These calculated values have been blurred a little, so none is exact

compound	system	method	remark	result
monoclinic Ga$_{2}$O$_{3}$	complex formed by a chlorine dopant on an oxygen site and a nitrogen dopant on an oxygen site	approximate DFT-HSE06	-	(0/+) donor level above the valence band 2.2 eV
corundum (Al$_{2}$O$_{3}$)	complex formed by a calcium dopant on an aluminum site and a nitrogen dopant on an oxygen site	approximate DFT-HSE06	Ca_Al–N_O(+5) may not be converged; Ca_Al–N_O(+4) can rearrange into a lower defect; Ca_Al–N_O(+4) may not be converged; the host may rearrange around Ca_Al–N_O(+4)	(4+/5+) transition level above the valence band 0.38 eV